# Properties predicted by machine learning

With ML-r2SCAN+rVV10 with HSE06 band edges, we obtain for F-43m BeS(110) on Cmce Bi2TeO6(010) a ΔE_v (BeS relative to Bi₂TeO₆) of 1.12 eV.

Calculations on orthorhombic Na₂PtO₂(011) deposited on hexagonal CdS(11-20) with ML-r2SCAN+rVV10 with HSE06 band edges yield a ΔE_v (Na₂PtO₂ relative to CdS) of 1.32 eV.

Calculations on fluorite CaF₂(110) deposited on trigonal BaMg₂P₂(0001) with ML-r2SCAN+rVV10 with HSE06 band edges yield a ΔE_v (CaF₂ relative to BaMg₂P₂) of -6.02 eV.

Calculations on Pmc21 AlInN2(110) [wurtzite (10-10)] on I-43d Bi4Ge3O12(100) with ML-r2SCAN+rVV10 with HSE06 band edges yield a ΔE_v (AlInN₂ relative to Bi₄Ge₃O₁₂) of 0.87 eV.

Calculations on orthorhombic Ag₂O₃(010) deposited on hexagonal LiO(10-12) with ML-r2SCAN+rVV10 with HSE06 band edges yield a ΔE_v (Ag₂O₃ relative to LiO) of -0.06 eV.

Calculations on P63/mmc MoSe2(0001) on F-43m GaAs(111)A, fit 2 with ML-r2SCAN+rVV10 with HSE06 band edges yield a ΔE_v (MoSe₂ relative to GaAs) of -0.79 eV.

With ML-r2SCAN+rVV10 with HSE06 band edges, we obtain for orthorhombic FeSe₂(010) deposited on TiSi2-type RuAl₂(111), coincidence cell 2 a ΔE_v (FeSe₂ relative to RuAl₂) of -0.91 eV.

With ML-r2SCAN+rVV10 with HSE06 band edges, we obtain for Fm-3m MgO(100) on R3m KBrO3(11-20) a ΔE_v (MgO relative to KBrO₃) of 1.49 eV.

With ML-r2SCAN+rVV10 with HSE06 band edges, we obtain for orthorhombic BaZnF₄(010) deposited on orthorhombic BaI₂(100) a ΔE_v (BaZnF₄ relative to BaI₂) of -3.12 eV.

With ML-r2SCAN+rVV10 with HSE06 band edges, we obtain for hexagonal WSe₂(0001) deposited on monoclinic Te₂O₅(001) a ΔE_v (WSe₂ relative to Te₂O₅) of 2.92 eV.

Calculations on SnSe(100) [Pnma] deposited on cubic AlAs(110) with ML-r2SCAN+rVV10 with HSE06 band edges yield a ΔE_v (SnSe relative to AlAs) of 0.30 eV.

With ML-r2SCAN+rVV10 with HSE06 band edges, we obtain for cubic BaF₂(110) deposited on tetragonal AlInP₂(100) [zincblende (110)], coincidence cell 2 a ΔE_v (BaF₂ relative to AlInP₂) of -5.25 eV.

Calculations on P-3m1 HfS2(0001) on Pnma LaFeO3(100) with ML-r2SCAN+rVV10 with HSE06 band edges yield a ΔE_v (HfS₂ relative to LaFeO₃) of 0.01 eV.

With ML-r2SCAN+rVV10 with HSE06 band edges, we obtain for orthorhombic BaCl₂(001) deposited on cubic GaSb(110), coincidence cell 3 a ΔE_v (BaCl₂ relative to GaSb) of -3.38 eV.

With ML-r2SCAN+rVV10 with HSE06 band edges, we obtain for hexagonal AlN(10-10) deposited on kesterite Cu₂ZnSnS₄(100) a ΔE_v (AlN relative to Cu₂ZnSnS₄) of -1.83 eV.

Calculations on cubic Li₂S(110) deposited on fergusonite PrNbO₄(010) with ML-r2SCAN+rVV10 with HSE06 band edges (remark: 4f levels left out) yield a ΔE_v (Li₂S relative to PrNbO₄) of 2.14 eV.

Calculations on P-4m2 AlGaAs2(100) [zincblende (110)] on P-3m1 SnS2(0001) with ML-r2SCAN+rVV10 with HSE06 band edges yield a ΔE_v (AlGaAs₂ relative to SnS₂) of 1.62 eV.

Calculations on P63/mmc InGaO3(11-20) on Pbam PbZrO3(001) with ML-r2SCAN+rVV10 with HSE06 band edges yield a ΔE_v (InGaO₃ relative to PbZrO₃) of -0.88 eV.

With ML-r2SCAN+rVV10 with HSE06 band edges, we obtain for cubic KCl(100) deposited on tetragonal SrS₂(112) a ΔE_v (KCl relative to SrS₂) of -3.79 eV.

With ML-r2SCAN+rVV10 with HSE06 band edges, we obtain for cubic BaZrO₃(100) deposited on chalcopyrite CdSiSb₂(100), coincidence cell 2 a ΔE_v (BaZrO₃ relative to CdSiSb₂) of -2.71 eV.

Calculations on zinc-blende BeTe(100) deposited on orthorhombic SrBi₂Ta₂O₉(100) with ML-r2SCAN+rVV10 with HSE06 band edges yield a ΔE_v (BeTe relative to SrBi₂Ta₂O₉) of 2.99 eV.

Calculations on rhombohedral NiTiO₃(10-11) deposited on cubic MgSe₂(110) with ML-r2SCAN+rVV10 with HSE06 band edges yield a ΔE_v (NiTiO₃ relative to MgSe₂) of -1.80 eV.

With ML-r2SCAN+rVV10 with HSE06 band edges, we obtain for hexagonal SrAgP(10-12) deposited on SiO₂(100) [I-42d] a ΔE_v (SrAgP relative to SiO₂) of 5.27 eV.

With ML-r2SCAN+rVV10 with HSE06 band edges, we obtain for cubic CaS(100) deposited on rocksaline MgMoN₂(0001) a ΔE_v (CaS relative to MgMoN₂) of -3.34 eV.

Calculations on hexagonal AlN(0001)B deposited on rhombohedral RbNdS₂(0001) with ML-r2SCAN+rVV10 with HSE06 band edges (remark: 4f levels left out) yield a ΔE_v (AlN relative to RbNdS₂) of -2.75 eV.

With ML-r2SCAN+rVV10 with HSE06 band edges, we obtain for P4/n SrBr2(110) on Cmcm BaPdS2(110) a ΔE_v (SrBr₂ relative to BaPdS₂) of -1.99 eV.

With ML-r2SCAN+rVV10 with HSE06 band edges, we obtain for rhombohedral Al₂O₃(01-12) deposited on cubic ScF₃(110) a ΔE_v (Al₂O₃ relative to ScF₃) of 2.37 eV.

With ML-r2SCAN+rVV10 with HSE06 band edges, we obtain for P-3m1 SnSe2(0001) on P63/mmc LaSeF(10-12) a ΔE_v (SnSe₂ relative to LaSeF) of -0.68 eV.

With ML-r2SCAN+rVV10 with HSE06 band edges, we obtain for cubic NaF(100) deposited on orthorhombic Cu₂CdGeS₄(110) a ΔE_v (NaF relative to Cu₂CdGeS₄) of -3.75 eV.

With ML-r2SCAN+rVV10 with HSE06 band edges, we obtain for cubic BaZrO₃(110) deposited on orthorhombic Ca₃SiO(100) a ΔE_v (BaZrO₃ relative to Ca₃SiO) of -4.70 eV.

With ML-r2SCAN+rVV10 with HSE06 band edges, we obtain for tetragonal PrOBr(001) deposited on orthorhombic P₂O₅(100) (remark: 4f levels left out) a ΔE_v (PrOBr relative to P₂O₅) of 3.68 eV.

Calculations on cubic Cu₃NbSe₄(100) deposited on rhombohedral RbTbS₂(10-14) with ML-r2SCAN+rVV10 with HSE06 band edges (remark: 4f levels left out) yield a ΔE_v (Cu₃NbSe₄ relative to RbTbS₂) of 0.14 eV.